Estimates from a network trained on simulations for real and hypothetical materials.

- monoclinic calcium rubidium oxide (Ca$_{2}$Rb$_{3}$O$_{8}$) (space group C2/m): ML-r2SCAN+U speed of sound (transverse waves) 2.25 km/s
- orthorhombic rubidium nickel germanide (RbNiGe$_{2}$) (space group Cmcm): ML-r2SCAN total density of states (TDOS) at E$_{F}$ 0.379 per eV per atom